Estimates, from a fitted model

For each compound: ML-estimated band gap [eV]; ML-estimated Debye temperature Θ_D [K]; ML-estimated electronic permittivity
KRb0.6Cs0.4Bi8Se13 is 0.59 154 14
Sr2SiS2Se2 is 3.23 244 4.9
ordered ZnAs0.5P1.5 is 1.67 371 9
Na3Mg2SbO6 is 4.70 587 2.9
Cs10Zn4Ge4S17 is 3.42 170 3.8
Mg2Ge0.81Si0.19 is 0.70 494 14
SrBrCl is 6.66 213 3.2
H9RhN3Br3 is 2.44 237 3.4
RbCe2CuSe4 is 1.55 193 5.6
Sc3Tl3Zn2S8 is 1.82 253 7.2
Ca3P2 [Ia-3] is 1.53 357 6.4
KAg1.96Cu0.04SbS4 is 2.20 186 5.8
Cu2GeO3 [Cmc21] is 2.00 316 4.8
Ga2FeS0.05Se3.95 [F-43m] is 1.65 237 7.2
Nb2MgN4 [R-3] is 1.67 559 9
Sm1.6Pr0.4Sn2O7 is 4.50 490 4.0